- tetragonal Li₃Al₁₂O₄N₁₀ [P4̄2m, tetragonal]: ML-r2SCAN enthalpy of formation -1.88 eV/atom
- monoclinic LiBaNb₂Si₄O₁₂ [C2/m, monoclinic]: ML-r2SCAN+U enthalpy of formation -2.96 eV/atom
- monoclinic YAg₆Ge₂Rh₅ [Pm, monoclinic]: ML-r2SCAN enthalpy of formation -0.26 eV/atom
- monoclinic Ag₄CdGe₂S₇ [Cc, monoclinic]: ML-r2SCAN enthalpy of formation -0.37 eV/atom
- triclinic AgVMoTeO₈ [P1̄, triclinic]: ML-r2SCAN enthalpy of formation -1.73 eV/atom
- orthorhombic CaCo₂Ni₃ [Cmmm, orthorhombic]: ML-r2SCAN enthalpy of formation -0.01 eV/atom
- orthorhombic Pr₄Ni₃Ag₂SnO₁₂ [Pca2₁, orthorhombic]: ML-r2SCAN+U enthalpy of formation -2.31 eV/atom
- monoclinic tripotassium hydrogen diselenate [C2/c, monoclinic]: ML-r2SCAN enthalpy of formation -1.36 eV/atom